monoclinic Si$_{12}$P$_6$Pt$_3$W$_4$S$_9$ (C2/m) | ML-r2SCAN | atomization energy per atom with SOC 4.94 eV atom⁻¹
monoclinic TaScS$_2$ (tantalum scandium sulfide) (P2/c) | ML-r²SCAN+rVV10 | atomization energy per atom with SOC 6.06 eV atom⁻¹
trigonal Mg-Pd-Pb compound Mg$_2$Pd$_3$Pb (P$\bar{3}$m1) | ML-r2SCAN | atomization energy per atom with SOC 3.52 eV atom⁻¹
hexagonal La-Mg-Zn compound LaMg$_4$Zn$_2$ (P6$_3$/mcm) | ML-r2SCAN | atomization energy per atom with SOC 2.13 eV atom⁻¹
monoclinic ordered TiTe$_{1.5}$Se$_{0.5}$ (Pm) | ML-r²SCAN+rVV10 | atomization energy per atom with SOC 4.12 eV atom⁻¹
cubic Ti-Ir compound Ti$_3$Ir (Pm$\bar{3}$m) | ML-r2SCAN | atomization energy per atom with SOC 5.66 eV atom⁻¹
tetragonal CaIn$_{15}$Sb$_3$Pt$_5$ (P4$_2$/mmc) | ML-r2SCAN | atomization energy per atom with SOC 3.31 eV atom⁻¹
monoclinic NiRuTaTe$_2$ (nickel ruthenium tantalum telluride) (P2$_1$/m) | ML-r2SCAN | atomization energy per atom with SOC 4.81 eV atom⁻¹
rhombohedral La$_5$Si$_2$Bi$_2$ (R$\bar{3}$m) | ML-r²SCAN+rVV10 | atomization energy per atom with SOC 4.76 eV atom⁻¹
DyAl2PBr6 (Ccce) | ML-r²SCAN+rVV10 | atomization energy per atom with SOC 3.79 eV atom⁻¹
triclinic Rb$_2$Ag$_2$ZrTe$_4$ (rubidium silver zirconium telluride) (P1) | ML-r²SCAN+rVV10 | atomization energy per atom with SOC 3.40 eV atom⁻¹
NbCu2PtPbO8 (I-4m2, #119) | ML-r2SCAN | atomization energy per atom with SOC 4.65 eV atom⁻¹
orthorhombic Ba$_2$Ir$_5$B$_4$ (barium iridium boride) (Fmmm) | ML-r2SCAN | atomization energy per atom with SOC 6.09 eV atom⁻¹
trigonal Cs$_5$ScIn$_2$Hg$_2$Bi$_2$Br$_{20}$ (P3m1) | ML-r²SCAN+rVV10 | atomization energy per atom with SOC 2.70 eV atom⁻¹
MnLaSe2Br (Pnma) | ML-r²SCAN+rVV10 | atomization energy per atom with SOC 4.56 eV atom⁻¹
monoclinic CoTaSb$_3$ (cobalt tantalum antimonide) (P2$_1$/m) | ML-r²SCAN+rVV10 | atomization energy per atom with SOC 4.22 eV atom⁻¹